These calculated values have been blurred a little, so none is exact.

Going by approximate r²SCAN+rVV10 with HSE06 band edges, the valence offset (film less substrate) for Fm-3m CaF2(111) on Cmcm BaPdS2(010) should be about -4.72 eV.
For the electron barrier from the first layer into the second for the Si₀.₇₅Ge₀.₂₅/Si₀.₅Ge₀.₅ heterojunction on Si₀.₅Ge₀.₅(110), the approximate HSE06+SOC value is about 0.29 eV.
The approximate DFT-HSE06 data give the transition level above valence band (0/-1) for Hᵢ–Hf_Y in bixbyite Y₂O₃ as about 5.13 eV.
Approximate DFT-HSE06 predicts the binding energy (positive if they attract) (between neutral defects) for Y_Hf–Si_Hf in baddeleyite-type HfO₂ to be about 1.09 eV.
Approximate DFT-r2SCAN binding energy (positive if they attract) (B_Al(0) + Ge_Al(+1) → B_Al–Ge_Al(+1)) for B on Al's site next to Ge on Al's site in wurtzite AlN (P63mc): -0.24 eV.
Result for the Si₀.₇₅Ge₀.₂₅/Si(001) heterojunction with Sn on an interfacial Ge or Si site (1.69×10¹⁴ per cm²) (remark: the alloy is an ordered stand-in), approximate DFT-HSE06 level, segregation energy (from the interior of Si0.75Ge0.25): about 0.03 eV.
The lowest energy found relative to the nearest pair (charge -2, 4.6 Å apart) that approximate DFT-r2SCAN assigns to B_Si–B_Ge in zinc-blende SiGe (an ordered alloy) is -0.60 eV.
Based on approximate HSE06+SOC, the electron barrier from the first layer into the second for the In₀.₅Ga₀.₅As/In₀.₁₂₅Al₀.₀₆₂₅Ga₀.₈₁₂₅As₀.₅Sb₀.₅ heterojunction on InP(001) is estimated at about 0.2 eV.
In approximate r²SCAN with hybrid band edges, the electron barrier associated with amorphous Hf₀.₉Si₀.₁O₂ deposited on Si₃Ge (remark: a learned potential made the glass; this method failed its lab check) is 2.34 eV.
If you need the electron barrier from the first layer into the second for the Cd₀.₀₆₂₅Mg₀.₉₃₇₅S/Zn₀.₃₇₅Mg₀.₆₂₅S₀.₉₃₇₅Se₀.₀₆₂₅ heterojunction on GaAs(001), approximate HSE06+SOC gives about -0.10 eV.
